Learned estimates of DFT results (not first-principles results)

ML-r2SCAN+rVV10 with HSE06 band edges run on tetragonal ordered Cd₀.₅Zn₀.₅Se in No. 115, Al substitutional on Zn, in the growth that favours it most (remark: further charges may be stable) finished: ΔHf (EF = E_VBM + Eg/2) = -0.47 eV
ML-r²SCAN run on trigonal Ni₂As₃ in No. 164 finished: ΔHf = -0.20 eV per atom
ML-r2SCAN+rVV10 with HSE06 band edges run on cubic KMgF₃(100) covered by orthorhombic CsO(011) finished: valence band offset ΔEv (positive if lower in the substrate) = 6.46 eV
ML-r2SCAN+rVV10 run on monoclinic C₄₀H₃₂N₂O₂ in No. 5 finished: effective mass of electrons = 6.2 m_0
ML-r²SCAN run on orthorhombic Be₂GePbC₂S₂ in No. 24 (remark: without LO-TO splitting) finished: highest-frequency Γ mode without LO–TO splitting = 817 cm⁻¹
ML-r²SCAN run on monoclinic AlAuTeO₆ in No. 11 finished: estimated energy gap = 1.64 eV
ML-r2SCAN+rVV10 run on triclinic Si₂₂H₂₄Cd₂N₆O₁₄ in No. 2 finished: hole effective mass mh* = 4.1 m_0
an ML model of a learned potential run on melt-quenched amorphous Ge₀.₃₄Si₀.₃Te₀.₃₆ finished: mass per unit volume = 4.59 g/cm^3
ML-r²SCAN run on NaAlPH in P3m1 finished: ΔHf = -0.56 eV per atom
ML-r2SCAN+rVV10 with HSE06 band edges run on cubic VN(100) on top of cubic ZnCr₂O₄(100) (remark: this method failed a lab check) finished: ΦBn = 1.97 eV
ML-r²SCAN run on triclinic Si₄SnTe₆Mo₃ in No. 2 finished: high-frequency dielectric constant ε∞ (r2SCAN) = 15.3
ML-r2SCANh run on tetragonal silver aluminium telluride in No. 122 finished: static dielectric constant ε0 = 9.0
ML-r2SCAN with HSE06's shift run on melt-quenched amorphous Si₀.₅₆Hf₀.₁₈Lu₀.₁₆Ti₀.₁O₁.₉₂ (remark: a learned potential made the glass; this method failed a lab check) finished: estimated E_Tauc = 4.60 eV
ML-rev-vdW-DF2 run on monoclinic Rb₂Ge₂S₃ in No. 10 finished: estimated energy gap = 1.51 eV
ML-r2SCAN+rVV10 with HSE06 band edges run on monoclinic SnTiO₃ in No. 11, H interstitial (remark: further charges may be stable) finished: E(0/1-) - E_VBM = 2.59 eV
ML-r2SCAN+rVV10 run on monoclinic Hg₃Ge₄SeS₄ in No. 7 finished: shear modulus = 12.7 GPa
ML-r²SCAN run on V2Au2In in C2/m, (13-2) surface finished: work function Φ = 4.41 eV
an ML model of a dielectric-dependent hybrid+SOC run on AgNbO₃/BiY₀.₅Al₀.₅O₃ heterostructure, strained to BaTiO₃ (001) (remark: this method failed a lab check) finished: conduction band offset ΔEc (positive if lower in the first layer) = 1.06 eV
ML-r²SCAN run on NbCo3Ga2 in P4/mmm finished: incompressibility = 175 GPa
ML-r²SCAN run on hexagonal InPdLa in No. 189 finished: bulk resistivity at room temperature = 77 μΩ cm
ML-r2SCAN+rVV10 run on triclinic C₁₆H₂₀O₂ in No. 2 finished: estimated energy gap = 3.59 eV
ML-HSE06+SOC run on ZnₓCd₁₋ₓSe (x = 0.4375)–Hg₀.₁₂₅Zn₀.₄₃₇₅Cd₀.₀₆₂₅Mg₀.₃₇₅Se heterointerface, strained to GaAs₀.₃₁₂₅Sb₀.₆₈₇₅ (001) (remark: this method failed a lab check) finished: valence band offset ΔEv (positive if lower in the second layer) = 0.13 eV
ML-r2SCAN+rVV10 run on Ag(001) on MgTiO3(0001) (ilmenite structure) (remark: this method failed a lab check) finished: separation work = 0.75 J m-2
ML-r2SCAN+rVV10 run on NiAl(110) on LaScO3(100) (orthorhombic perovskite structure) (remark: this method failed a lab check) finished: separation work = 1.43 J m-2